According to ML-r2SCAN+rVV10, RbRhSe$_{2}$ [C2/c] has a mean electron mass of 0.85 electron masses.